Within ML-r2SCAN+rVV10, CsMgScF6 (P1) is found to have a highest LO phonon frequency at Γ of 632 cm-1.
Within ML-r2SCAN with spin–orbit coupling, HgPdSe2 (#8) is found to have a linear spin-splitting coefficient of the conduction band of 0.2588 eV Å.
MnPd3Ag2 (Cmmm) was studied in ML-r²SCAN, where its R at λ = 550 nm equals 57.7 %.
Sr6NiZn (Amm2) was studied in ML-r²SCAN, where its theoretical density equals 3.05 g/cm3.